Se62Te26Zn12 glass; ML-r²SCAN with HSE06's shift (remark: a learned potential made the glass; this method failed a lab check); estimated band gap energy by the Tauc method: 0.93 eV
cubic LaMg(110)/tetragonal Rb2CaH4(001) interface; ML-r²SCAN+rVV10 (remark: this method failed a lab check); work of separation W_sep: 0.42 J m⁻²
MoIr3 in contact with Ge(001); ML-r²SCAN with HSE06 band edges (remark: this method failed a lab check); n-type SBH: 0.58 eV
Ti0.37Ge0.34B0.29O1.855 glass; ML-r²SCAN+rVV10 (remark: a learned potential made the glass); mass density (ρ): 3.32 g/cm³
Sc7V3SiNi7Ge7 (space group P4/mmm); ML-HSE06; estimated band gap: 0.00 eV
K2PdH4 (space group I4/mmm); ML-r²SCAN (remark: without LO-TO splitting); top zone-centre optical mode: 1916 cm^-1
Al0.125Ga0.875P0.625Sb0.375/In0.8125Al0.1875As0.75P0.25, pseudomorphic on GaAs(001); ML-HSE06 + spin-orbit coupling (remark: this method failed a lab check); band offset VBM(Al0.125Ga0.875P0.625Sb0.375) − VBM(In0.8125Al0.1875As0.75P0.25): 0.18 eV
cubic Mo(110)/rhombohedral MgPdF6(0001) contact; ML-r²SCAN+rVV10 with HSE06 band edges (remark: this method failed a lab check); n-type SBH: 0.78 eV
B0.5Zn0.4Te0.1O1.35 glass; ML-r²SCAN with HSE06's shift (remark: a learned potential made the glass; this method failed a lab check); estimated band gap energy by the Tauc method: 4.50 eV
Pd(111) on ZnTiO3(0001) (ilmenite structure); ML-r²SCAN+rVV10 (remark: this method failed a lab check); work of separation W_sep: 1.25 J m⁻²
hexagonal Tl(10-10)/rhombohedral InF3(10-14) contact; ML-r²SCAN+rVV10 with HSE06 band edges (remark: this method failed a lab check); n-type SBH: 0.92 eV
Cs3LaAc2O6 (cesium lanthanum actinium oxide) (space group C2/m); ML-r²SCAN; estimated band gap: 2.95 eV
CoAl(110) deposited on rutile-structured TiO2(110); ML-r²SCAN+rVV10 with HSE06 band edges; n-type SBH: 0.36 eV
monoclinic BiScO3(010)/cubic BaF2(110) interface; ML-r²SCAN+rVV10 (remark: this method failed a lab check); work of separation W_sep: 0.79 J m⁻²
KLiV2F12 (potassium lithium vanadium fluoride) (space group P3c1); ML-r²SCAN; static dielectric constant κ: 6.32
CaCO3 (calcium carbonate) (space group R-3c), (01-18) face; ML-r²SCAN+U; E_surf: 0.61 J m⁻²